Read every value below as a machine-learned estimate of what the stated method would give, not as a calculation or measurement. Some random noise has been added.

Our ML-estimated r²SCAN estimate of the best-site segregation energy for HfMo2 on Si(001) with In at a site normally held by Si at the interface (remark: an idealized interface) is -1.40 eV.
[ML-estimated r²SCAN] The interface segregation energy (lowest-energy interface site minus semiconductor bulk site) for interstitial Zn at the interface of ScCu2Ga on Ge(001) (remark: an idealized interface) is -2.19 eV.
For Al at an interstitial site located at the Ge(001)/Zr2Si boundary (remark: an idealized interface), the ML-estimated r²SCAN interface segregation energy is -2.6 eV.
[ML-estimated r²SCAN] The interfacial segregation energy (energy at the preferred interface site, taking the semiconductor interior as zero) for an interstitial Pt atom placed at the LaSe (relaxed from COD 1539378)-on-Si(111) interface (remark: an idealized interface) is -1.6 eV.
If you need the segregation energy (energy change on moving the dopant from inside the semiconductor to its most stable interface site) for one Pd atom in an interstitial position at the plane of contact between CaGe2 and Si(111) (remark: an idealized interface), ML-estimated r²SCAN gives -1.1 eV.
In this work, the segregation energy (negative when the best interface site is more stable than a site inside the semiconductor) for a single Ga atom replacing Ge located at the Ge(001)/Ni3Ge boundary (remark: an idealized interface) at the ML-estimated r²SCAN level is about -0.74 eV.
Property: minimum segregation energy (interface minus semiconductor interior, at the most favourable site); system: an extra Cu atom between lattice sites at the interface of Si(110) with an overlayer of Pt3In (remark: an idealized interface); ML-estimated r²SCAN value: -1.63 eV.
For an interstitial Cl atom at the interface that Si3Ge(001) forms with amorphous HfO2 (remark: an idealized interface; a learned potential made the glass), we find the ML-estimated r²SCAN bulk-to-interface segregation energy to be -4.5 eV.
The ML-estimated r²SCAN functional places the segregation energy (dopant energy at the best interface site minus that inside the semiconductor) for the Sc3Si5/Si(001) heterointerface hosting a substitutional In atom (remark: an idealized interface) at about -1.3 eV.
The predicted dopant segregation energy (best interface site relative to the semiconductor interior, negative if the interface is preferred) for ScAs (rock salt) on Si(001) with an interstitial Ti atom at the interface (remark: an idealized interface), using ML-estimated r²SCAN, is about -0.8 eV.
For reference, the ML-estimated r²SCAN interfacial dopant segregation energy for the amorphous La0.8Si0.2O1.6/Si(001) interface with Pt at an interstitial site (remark: an idealized interface; a learned potential made the glass) is -0.8 eV.
For a system consisting of the Ag_i defect at the interface of Ge(110) with an overlayer of Sc (hcp) (remark: an idealized interface), the ML-estimated r²SCAN interface segregation energy is about -2.4 eV.
Turning to N at a site normally held by Ge at the interface of Ge(001) with an overlayer of amorphous TiZrO4 (remark: an idealized interface; a learned potential made the glass), the ML-estimated r²SCAN interface segregation energy (lowest-energy interface site minus semiconductor bulk site) amounts to about -0.72 eV.
System: the Lu (hcp)/Si(110) interface with interstitial Ta (remark: an idealized interface); functional: ML-estimated r²SCAN; dopant segregation energy: about -3.5 eV.
For one Sn atom in place of a host Ge atom at the Hf5Si3 (Mn5Si3 type)/Ge(001) interface (remark: an idealized interface), we find the ML-estimated r²SCAN segregation energy per atom (most stable interface position minus a position inside the semiconductor) to be about 0.0 eV.
For reference, the ML-estimated r²SCAN interface segregation energy (lowest-energy interface site minus semiconductor bulk site) for the Zn-on-Ge substitution at the Ge(001) face beneath a layer of Mg (remark: an idealized interface) is -0.59 eV.
